β-Al₁.₅In₀.₂₅Ga₀.₂₅O₃/β-(AlₓGa₁₋ₓ)₂O₃ (x = 0.625) (substrate: β-In₀.₂₅Ga₁.₇₅O₃(001))
functional: an ML model of a dielectric-dependent hybrid with spin–orbit coupling
remark: this method failed a lab check
band offset VBM(β-Al₁.₅In₀.₂₅Ga₀.₂₅O₃) − VBM(β-Al₁.₂₅Ga₀.₇₅O₃): -0.09 eV

PbZrₓSn₁₋ₓO₃ (x = 0.75)/Sr₀.₅Ca₀.₅Zr₀.₅Hf₀.₅O₃ (substrate: BiScO₃(001))
functional: an ML model of a dielectric-dependent hybrid with spin–orbit coupling
remark: this method failed a lab check
band offset VBM(PbZr₀.₇₅Sn₀.₂₅O₃) − VBM(Sr₀.₅Ca₀.₅Zr₀.₅Hf₀.₅O₃): 1.18 eV

LaGaₓSc₁₋ₓO₃ (x = 0.75)/KTaₓNb₁₋ₓO₃ (x = 0.25) (substrate: KTa₀.₂₅Nb₀.₇₅O₃(001))
functional: an ML model of a dielectric-dependent hybrid with spin–orbit coupling
remark: this method failed a lab check
band offset VBM(LaGa₀.₇₅Sc₀.₂₅O₃) − VBM(KTa₀.₂₅Nb₀.₇₅O₃): -0.07 eV

SrₓPb₁₋ₓSnO₃ (x = 0.5)/BaTiO₃ (substrate: BaTiO₃(001))
functional: an ML model of a dielectric-dependent hybrid with spin–orbit coupling
remark: this method failed a lab check
band offset VBM(Sr₀.₅Pb₀.₅SnO₃) − VBM(BaTiO₃): 0.24 eV